Machine-learning estimates (not calculations)

## Rb₅ClF₄ (space group No. 12)
ML-r2SCAN+rVV10 results
electron effective mass: 0.50 electron masses

## TlTiSe₅P (space group No. 33)
ML-r2SCAN results
electron effective mass: 2.02 electron masses

## Tl₂Cd₃Se₄O₁₂ (space group No. 2)
ML-r2SCAN results
electron effective mass: 1.57 electron masses

## ScY₇As₇PS₃₂ (space group No. 150)
ML-r2SCAN results
electron effective mass: 2.03 electron masses

## Li₆Co₅P₈O₂₈ (space group No. 2)
ML-r2SCAN+U results
electron effective mass: 45 electron masses

## MnZn₄F₁₀ (space group No. 166)
ML-r2SCAN+U results
electron effective mass: 0.46 electron masses

## Rh₅Mo₃Ni₁₀O₂₇ (space group No. 148)
ML-r2SCAN+U results
electron effective mass: 6.0 electron masses

## Th₃CeO₈ (space group No. 217)
ML-r2SCAN results
electron effective mass: 18.2 electron masses

## WRb₂F₇ (space group No. 15)
ML-r2SCAN+U results
electron effective mass: 21.8 electron masses

## YRbO₂ (space group No. 194)
ML-r2SCAN, without spin-orbit coupling, over all directions results
electron effective mass: 0.59 electron masses

## Cs2SrCd2S4 (space group C2/m)
ML-r2SCAN+rVV10 results
electron effective mass: 0.33 electron masses

## Li5Br4Cl (space group P3m1)
ML-r2SCAN results
electron effective mass: 0.44 electron masses

## CsRbSc2O4 (space group Pc)
ML-r2SCAN+rVV10 results
electron effective mass: 0.57 electron masses

## C11H21MnCl4O2 (space group Cmc21)
ML-r2SCAN+rVV10 results
electron effective mass: 17.3 electron masses

## Cr₂ScK₃Se₆ (space group No. 99)
ML-r2SCAN results
electron effective mass: 0.94 electron masses

## RbBa5Ga5Se12S7 (space group C2)
ML-r2SCAN+rVV10 results
electron effective mass: 1.15 electron masses

## LiTlGaSbO6 (space group R3)
ML-r2SCAN+rVV10 results
electron effective mass: 0.267 electron masses

## PaCsOSe₂ (space group No. 1)
ML-r2SCAN+rVV10 results
electron effective mass: 21.9 electron masses

## ZrAc₂SrGeO₈ (space group No. 146)
ML-r2SCAN+rVV10 results
electron effective mass: 0.69 electron masses

## Zn₂MgO₃ (space group No. 36)
ML-HSE06 with spin-orbit coupling where it matters, over all directions results
electron effective mass: 0.30 electron masses

## Sr₂TeF₂ (space group No. 164)
ML-r2SCAN+rVV10 results
electron effective mass: 0.55 electron masses

## TiEuLiO₄ (space group No. 57)
ML-r2SCAN results
electron effective mass: 12.6 electron masses

## Sn₃Al₃Rb₄O₁₂I (space group No. 218)
ML-r2SCAN results
electron effective mass: 0.46 electron masses

## Bi₂OF₄ (space group No. 2)
ML-r2SCAN+rVV10 results
electron effective mass: 1.25 electron masses

## C₁₀H₁₃ClSr₄O₃ (space group No. 2)
ML-r2SCAN+rVV10 results
electron effective mass: 3.0 electron masses

## BeRbF₃ (space group No. 19)
ML-r2SCAN results
electron effective mass: 0.57 electron masses

## Ga₂CuAsTe₂ (space group No. 119)
ML-r2SCAN results
electron effective mass: 0.073 electron masses

## NaLiZnF4 (space group P-31m)
ML-r2SCAN results
electron effective mass: 0.60 electron masses

## C12H16K2N12O16Zn (space group C2/m)
ML-r2SCAN+rVV10 results
electron effective mass: 4.0 electron masses

## AlS₂H (space group No. 36)
ML-HSE06 with spin-orbit coupling where it matters, over all directions results
electron effective mass: 0.47 electron masses

## ScCrAl₂O₆ (space group No. 148)
ML-r2SCAN+U results
electron effective mass: 4.1 electron masses

## AlSnAsO4 (space group Pbam)
ML-r2SCAN+rVV10 results
electron effective mass: 0.64 electron masses